| Formula | Symmetry | Functional | Result |
|---|---|---|---|
| Mn3NbO8 | Cc | ML-DFT-HSE06 | electronic permittivity 5.9 |
| cesium holmium fluoride (CsHoF₄) | I4₁/a, #88 | ML-r2SCAN0 | electronic permittivity 2.1 |
| Cu[B(OH)₄]Cl | P4/n, #85 | ML-HSE06, on the structure from r2SCAN | electronic permittivity in HSE06 2.8 |
| Lu(SeO₃)Cl | Pnma, #62 | ML-DFT-r2SCAN | electronic permittivity 3.2 |
| manganese barium oxide (MnBaO₃) | R-3, #148 | ML-r2SCAN+U and HSE06 | electronic permittivity 5.0 |
| beryllium palladium oxide (Be₂PdO₃) | P4₂/mmc, #131 | ML-DFT-r2SCAN | electronic permittivity by r2SCAN 5.1 |
| SbLu₃O₆ | C2/m, #12 | ML-DFT-r2SCAN | electronic permittivity 4.7 |
| SrLaCuO₂(BO₃) | P-1, #2 | ML-DFT-HSE06 | electronic permittivity 3.8 |
| SrCr2O4 | Fd-3m | ML-PBEsol+U | electronic permittivity 4.8 |
| Ca2CrH4F10 | P21/c | ML-r2SCAN+U and HSE06 | electronic permittivity 2.0 |
| Ag₆Bi₃Se₃O₁₄F₇ | C2/m, #12 | ML-DFT-r2SCAN | electronic permittivity 4.0 |
| silicon monoarsenide (SiAs) | P6₃/mmc, #194 | ML-r2SCAN and r2SCAN+rVV10 | electronic permittivity 9 |
| CsAu(N₃)₄ | C2/c, #15 | ML-DFT-r2SCAN | electronic permittivity 3.3 |
| GdBi₂O₄H | P4/mmm, #123 | ML-DFT-r2SCAN | electronic permittivity by r2SCAN 6.1 |
| lanthanum copper aluminum oxide (LaCu₂AlO₄) | P-3m1, #164 | ML-DFT-HSE06 | electronic permittivity 4.4 |
| lithium calcium bromide (LiCa₂Br₅) | Imm2, #44 | ML-DFT-r2SCAN | electronic permittivity by r2SCAN 3.0 |
| RbNaAm2Ge2S8 | P-1 | ML-DFT-HSE06 | electronic permittivity 4.9 |
| (O₂)SnSe₅ | C2, #5 | ML-DFT-HSE06 | electronic permittivity 6.2 |
| RbHfF5 | P21/c | ML-PBE0 | electronic permittivity 2.1 |
| copper hafnium oxide (Cu₂HfO₃) | C2, #5 | ML-DFT-r2SCAN | electronic permittivity 5.6 |
| lanthanum orthoniobate (LaNbO₄) | Cmc2₁, #36 | ML-DFT-HSE06 | electronic permittivity 4.6 |
| sodium copper iron oxide (NaCuFeO₃) | Cmce, #64 | ML-DFT-HSE06 | electronic permittivity 4.5 |
| inverse perovskite Ba₃SiO | - | ML-r2SCAN and r2SCAN+rVV10 | electronic permittivity 14 |
| Mg15ZnS16 | Cmm2 | ML-DFT-r2SCAN | electronic permittivity by r2SCAN 3.9 |
| indium palladium fluoride (In₃PdF₇) | C2/m, #12 | ML-DFT-HSE06 | electronic permittivity 3.4 |
| barium magnesium bismuth oxide (Ba₂MgBi₆O₁₂) | R-3c, #167 | ML-DFT-HSE06 | electronic permittivity 4.7 |
| Rb2GaAlSn4 | C2 | ML-DFT-r2SCAN | electronic permittivity by r2SCAN 18 |
| bismuth copper oxide (BiCu₂O₄) | I4₁/a, #88 | ML-DFT-r2SCAN | electronic permittivity 11 |
| lanthanum titanium vanadium sulfide (La₂TiVS₆) | P2₁/c, #14 | ML-DFT-r2SCAN | electronic permittivity by r2SCAN 12 |
| dysprosium silver selenide (DyAgSe₂) | Ia-3, #206 | ML-DFT-r2SCAN | electronic permittivity by r2SCAN 7.9 |
| yttrium niobium oxide (YNbO₃) | Pnma, #62 | ML-DFT-HSE06 | electronic permittivity 6.2 |
| GeFeO₃ | R-3, #148 | ML-DFT-HSE06 | electronic permittivity 4.1 |